| Compound | Space group | System | Method | Remark | Result |
|---|---|---|---|---|---|
| monoclinic InSc7O12 | C2/c, #15 | - | ML-hybrid DFT (HSE06) | - | predicted band gap 5.6 eV |
| non-crystalline tellurium yttrium bismuth oxide (Y/(Te+Y+Bi) = 0.14, Bi/(Te+Y+Bi) = 0.06) | - | - | ML-r2SCAN with HSE06's shift | a learned potential made the glass; this method failed a lab check | predicted optical band gap (Tauc) 3.7 eV |
| Sc5Ge3(10-10)/Ca5P3O12F(0001) interface | - | - | ML-r2SCAN+rVV10 with HSE06 band edges | this method failed a lab check | n-type Schottky barrier 2.1 eV |
| triclinic K3Bi4OBr2Cl4F7 | P1, #1 | - | ML-hybrid DFT (HSE06) | - | electronic part of the relative permittivity (ε_el) 3.4 |
| amorphous Mo47B33Al15W5 | - | - | ML-DFT (r2SCAN) | a learned potential made the glass; the modulus is about 15% above a fully relaxed glass's | E 236 GPa |
| Ca4Y7TmTh4Te24 | P31m | - | ML-r2SCAN+rVV10 | 4f levels left out | predicted band gap 1.4 eV |
| orthorhombic Cs2Li2CuGaS4 | Ibam, #72 | - | ML-hybrid DFT (HSE06) | - | predicted band gap 3.5 eV |
| Sc16Bi12Se3S | Pm | - | ML-DFT (r2SCAN) | - | rigidity modulus 37 GPa |
| cubic Eu3InN (110) surface | Pm-3m, #221 | - | ML-DFT (r2SCAN) | - | vacuum work function 2.3 eV |
| monoclinic InHP2O7 | C2, #5 | - | ML-DFT (r2SCAN) | - | hole effective mass m_h* 5 mₑ |
| Sn3Ta gate electrode on amorphous HfO2, interfacial oxygen 2 nm⁻² | - | - | ML-DFT (r2SCAN) | a learned potential made the glass; this method failed a lab check | EWF 4.4 eV |
| Bi2HgPtO6 | P21/c | - | ML-DFT (r2SCAN) | - | ε(0) 34 |
| orthorhombic NaY2MgIrH12 | Pnma, #62 | - | ML-DFT (r2SCAN) | without LO-TO splitting | ω_max(Γ) 1915 cm^-1 |
| hexagonal MoB | P-6m2, #187 | one boron and one molybdenum atom with their lattice sites swapped, charge: 0 | ML-DFT (r2SCAN) | - | site-exchange energy for two neighboring atoms 8.9 eV |
| NaSbO3/NaSb0.25Nb0.75O3 grown on PbTiO3(001) | - | - | an ML model of a dielectric-dependent hybrid + SOC | this method failed a lab check | electron barrier from NaSbO3 into NaNb0.75Sb0.25O3 0.9 eV |
| hexagonal YRhB4 | P-6m2, #187 | - | ML-DFT (r2SCAN) | - | formation enthalpy -0.6 eV per atom |
| triclinic InGa3Se5 | P1, #1 | one gallium and one indium atom with their lattice sites swapped, charge: 0 | ML-r2SCAN+rVV10 | - | site-exchange energy for two neighboring atoms 1.4 eV |
| non-crystalline yttrium silicon titanium oxide (Si/(Y+Si+Ti) = 0.14, Ti/(Y+Si+Ti) = 0.07) | - | - | an ML model of a learned potential | - | ρ_mass 4.7 g/cm^3 |
| non-crystalline zirconium niobium bismuth oxide (Nb/(Zr+Nb+Bi) = 0.24, Bi/(Zr+Nb+Bi) = 0.08) | - | - | ML-r2SCAN+rVV10 | a learned potential made the glass | per-atom formation energy -3.3 eV per atom |
| K2PtS2(001)/Fe3Si(110) | - | - | ML-r2SCAN+rVV10 | this method failed a lab check | work of interfacial separation 0.5 J/m² |
| triclinic La8Cu3O16 | P-1, #2 | native La interstitial | ML-hybrid DFT (HSE06) | further charges may be stable | (+/0) thermodynamic transition level above the valence band edge 1.2 eV |
| tetragonal La32C7Se24O (110) surface | P4mm, #99 | - | ML-DFT (r2SCAN) | - | surface energy per unit area 0.6 J/m² |
| GaN with an amorphous AlNO4 overlayer | - | - | ML-r2SCAN with hybrid band edges | a learned potential made the glass; this method failed a lab check | conduction-edge offset (AlNO4 relative to GaN) 2.8 eV |
| P63/mmc Mo2GaC(10-10) on Pnma LaYO3(100) | - | - | ML-r2SCAN+rVV10 with HSE06 band edges | this method failed a lab check | n-type Schottky barrier 2.8 eV |
| Mg2Ge3O8 | R-3m | - | ML-r2SCAN+U | - | ε(0) 9 |
| non-crystalline Ti–Zr–B (11 at.% Ti, 3 at.% Zr and 86 at.% B) | - | - | ML-DFT (r2SCAN) | a learned potential made the glass; the modulus is about 15% above a fully relaxed glass's | E 259 GPa |
| tetragonal ScNi2As2 (103) surface | I4/mmm, #139 | - | ML-DFT (r2SCAN) | - | vacuum work function 4.4 eV |
| non-crystalline silicon lanthanum oxide (La/(Si+La) = 0.03) | - | - | ML-DFT (r2SCAN) | a learned potential made the glass | ΔE_form -2.9 eV per atom |
| Pt2Si(112)/Ag2ZnSnS4(110) | - | - | ML-r2SCAN+rVV10 | this method failed a lab check | work of interfacial separation 1.3 J/m² |
| monoclinic IrPt3Pb4 (10-1) surface | P21/m, #11 | - | ML-RPBE | - | RPBE adsorption energy of H -0.4 eV |
| PtSn2(110)/Sr2SnS4(100) interface | - | - | ML-r2SCAN+rVV10 with HSE06 band edges | this method failed a lab check | n-type Schottky barrier 1.3 eV |
| monoclinic Fr2TeSe3 (001) surface | P21/c, #14 | - | ML-r2SCAN+rVV10 | - | surface energy per unit area 0.2 J/m² |